# Estimates from a network trained on simulations for known or invented materials (not calculations)

Sr4Ge5As5Au6 [R-3m], Ge and Au on each other's sites, charge: 0 by ML-r2SCAN meta-GGA => energy to exchange two nearby atoms 0.5 eV
Y4GaCSb [Cmcm], Y/Ga site exchange, charge: 0 by ML-r2SCAN meta-GGA => energy to exchange two nearby atoms 4.1 eV
Zr3Se [P4_2/n], Se/Zr site exchange, charge: 0 by ML-r2SCAN meta-GGA => energy to exchange two nearby atoms 2.9 eV
Ca2Cu9Zn3 [C222], Cu and Zn on each other's sites, charge: 0 by ML-r2SCAN meta-GGA => energy to exchange two nearby atoms 0.0 eV
BaIn4Sn2 [Cmmm], In/Sn site exchange, charge: 0 by ML-r2SCAN meta-GGA => energy to exchange two nearby atoms 0.1 eV
Zr2FeP [P2_1/m], P/Zr site exchange, charge: 0 by ML-r2SCAN+rVV10 => energy to exchange two nearby atoms 4.6 eV
CaHfO3 [Pnma], Ca/Hf site exchange, charge: 0 by ML-r2SCAN+U => energy to exchange two nearby atoms 2.2 eV
AuGeSe [Pca2_1], Ge/Se site exchange, charge: 0 by ML-r2SCAN meta-GGA => energy to exchange two nearby atoms 0.9 eV
LaNi9Si4 [I4/mcm], Ni/Si site exchange, charge: 0 by ML-r2SCAN meta-GGA => energy to exchange two nearby atoms 1.5 eV
Ni2Sc5 [P63/mmc], Sc and Ni on each other's sites, charge: 0 by ML-r2SCAN meta-GGA => energy to exchange two nearby atoms 2.0 eV
ordered LaGe1.5Sn0.5Ga2 [P-3], Ga/Sn site exchange, charge: 0 by ML-r2SCAN meta-GGA => energy to exchange two nearby atoms 0.1 eV
LaAuSb [P63/mmc], Au and Sb on each other's sites, charge: 0 by ML-r2SCAN+rVV10 => energy to exchange two nearby atoms 2.2 eV